Estimates, from a fitted model

For each compound: ML-estimated Debye θ [K]; ML-estimated formation enthalpy [eV per atom]; ML-estimated bulk modulus [GPa]; ML-estimated highest phonon frequency [cm⁻¹]; ML-estimated coefficient of thermal conductivity [W/m·K]
Ag₀.₉₆Pt₀.₀₄ intermetallic | 232 0.00 110 178 297
lanthanum cobalt phosphide LaCo₄P₁₂ | 615 -0.60 150 476 9.0
Ca₂Cu₃ intermetallic | 265 -0.11 50 227 66
iron palladium arsenide FePd₂As₂ | 241 -0.33 130 260 7.3
CaBi3Pt | 144 -0.53 64 164 10.9
LaVIn₅ intermetallic (P4/mmm, No. 123) | 229 -0.29 67 203 13.5
Nd1.25Pr0.75Hf2O7 | 442 -3.8 170 771 1.55
NbTiSr | 203 0.09 39 257 11.7
Tb2InPt2 | 216 -1.1 100 191 18.7
CeRhSb₀.₉₉Te₀.₀₁ | 239 -1.1 90 201 1.70
ZnIn₂GeN₄ | 467 -0.24 150 724 22.9
Te₀.₁S₀.₉ | 179 -0.02 11 473 1.32
NdPPt | 263 -1.4 130 283 9.4
AlBIr | 423 -0.57 230 722 21.1
LaBiMoSeO | 196 -1.6 75 466 1.52
Sc₀.₇₉Nb₀.₂₁Fe₂ intermetallic | 434 -0.23 140 342 14.7
Ti₂Se₃O | 239 -1.6 41 524 2.64
Li₀.₉₆Mg₀.₀₄ intermetallic | 314 -0.01 13 351 68
ZnS₀.₉₄Se₀.₀₆ (P6₃mc, No. 186) | 338 -1.0 77 336 9.1
ErB₂Rh₂C | 355 -0.61 210 1103 19.7
Y₃Sb₄Ni₃ | 319 -0.9 90 232 2.83
W5SiP2 | 365 -0.26 300 498 13.7
LaCuAsO (P4/nmm) | 308 -2.0 100 379 2.51
Ho₀.₉Zr₀.₁ intermetallic | 181 -0.09 43 143 7.2